Estimates, from a fitted model

For each compound: ML-estimated Debye θ [K]; ML-estimated shear modulus [GPa]
Au5 B2 Ge1, 167, 26.4
SmMgSi3, 396, 47.4
Ce2 Pd3 S2, 226, 33.3
Ga8 Ir4 Se1, 270, 58
Co1 H5 Ho1, 430, 48.2
BaCu1.8Li0.2SnS2Se2, 240, 22.4
Rh3Sn2Te2, 238, 46.6
Gd5Cl8 (space group C2/m), 210, 17.2
As2 Fe2 I1, 245, 30.5
Ca2 Fe1 Pt3 Sn4, 195, 26.6
TiNbNi6, 457, 92
C2 N3 Ni2 Y3, 450, 81
PrY2Ge2 (space group I4/mmm), 293, 44.6
H5 O6 Pb2, 287, 24.0
Ag7 O8 Rb1, 223, 19.8
C2 Co2 Sr1, 417, 62